Surrogate-model predictions

Task: estimate the ML-HSE06 result for a complex of S at an O site and a Cr atom at an interstitial site in beta-Ga2O3 (remark: shallow levels aren't counted).
Answer: ε(+4/+3) referenced to the valence band edge 1.02 eV

Q: What does ML-HSE06 give for the nearest-neighbour pair of one Si atom in place of a host Hf atom and Fe on the Hf sublattice in monoclinic HfO2 (remark: shallow levels aren't counted)?
A: The -2/-3 level relative to the VBM is 5.15 eV.

Q: What does ML-estimated HSE06 give for B substituting for C paired with the Ca-on-Si substitution at nearest-neighbour distance in 4H-SiC in P63mc (remark: shallow levels aren't counted)?
A: The transition level above valence band (+1/0) is 0.49 eV.